{"formula": "Y4Ir3Pd intermetallic", "sg": "P4/mmm", "xc": "ML-DFT-r2SCAN", "incompressibility [GPa]": 127}
{"formula": "rhombohedral Al2O3(01-12) deposited on MgSb2O6(100)", "xc": "ML-r2SCAN+rVV10", "remark": "this method failed a lab check", "work of separation [J m-2]": 1.8}